# Approximate values from a learned model for known or invented materials (not first-principles results)

When Au₆Ca₅Sr (Cmmm) is calculated with ML-r²SCAN, the lowest plasmon is 10.4 eV. When Ga₄Ir₃Sr₂Ge (P4̄m2) is calculated with ML-r²SCAN, the lowest plasmon is 13.9 eV. When La₃NiSbPt (P4/mcc) is calculated with ML-r²SCAN, the lowest plasmon is 11.8 eV. We ran ML-r²SCAN on Zn₂Ca₁₅Al₂ (R3̄m) and found that its lowest plasmon is 9.1 eV. When Sc4N3 (Cmmm) is calculated with ML-r²SCAN, the lowest plasmon is 12.9 eV. When Au₂Pt₁₀RuVY₂ (I4̄2d) is calculated with ML-r²SCAN, the lowest plasmon is 14.6 eV. We ran ML-r²SCAN+U on HgLa₃O (Imma) and found that its lowest plasmon is 10.1 eV. When Sn₅Ba₆Sb₅ (P6₃/mmc) is calculated with ML-r²SCAN, the lowest plasmon is 10.8 eV. When TaRuSi (Ima2) is calculated with ML-r²SCAN+rVV10, the lowest plasmon is 22.6 eV. When Sr7CaAu8 (P4/mmm) is calculated with ML-r²SCAN, the lowest plasmon is 9.7 eV. When La₃In₂S₆ (C2/m) is calculated with ML-r²SCAN+rVV10, the lowest plasmon is 3.7 eV. When Pt₂Rh₃Nb₃ (Pmmm) is calculated with ML-r²SCAN, the lowest plasmon is 11.6 eV. We ran ML-r²SCAN on Ta₄Eu₃O₁₂ (P4/mmm) and found that its lowest plasmon is 3.1 eV. We ran ML-r²SCAN on Pt₁₂Pd₂Si₇ (P3̄) and found that its lowest plasmon is 20.4 eV. When LaNiCuSn2 (P4/nmm) is calculated with ML-r²SCAN, the lowest plasmon is 13.4 eV. We ran ML-r²SCAN on Rh₄FeHfIn₂ (P4/mmm) and found that its lowest plasmon is 13.4 eV. When Rh4MnIn5 (P4/mmm) is calculated with ML-r²SCAN, the lowest plasmon is 12.7 eV. We ran ML-r²SCAN on PtLa₃O₂ (P2₁/m) and found that its lowest plasmon is 10.1 eV. We ran ML-r²SCAN on IrMnAs (P6̄2m) and found that its lowest plasmon is 20.6 eV. When Bi₄Pd₃RhSr₂ (P4̄m2) is calculated with ML-r²SCAN+rVV10, the lowest plasmon is 11.9 eV. We ran ML-r²SCAN on SrBa3Ni8 (R3m) and found that its lowest plasmon is 9.2 eV. We ran ML-r²SCAN on Gd2Mg6Zr3Zn6Pb3 (Cm) and found that its lowest plasmon is 13.3 eV. We ran ML-r²SCAN on BiNiY (Pnma) and found that its lowest plasmon is 14.7 eV. We ran ML-r²SCAN on Mg5Pd3 (I4/mcm) and found that its lowest plasmon is 9.5 eV.